Values estimated by a neural network for real and hypothetical materials:

* R3̄m RbHoSe₂(101̄4) on top of P4̄3m Cu₃NbSe₄(110): ML-r2SCAN+rVV10 with HSE06 band edges (remark: 4f levels left out) Ev(RbHoSe₂) - Ev(Cu₃NbSe₄) -0.10 eV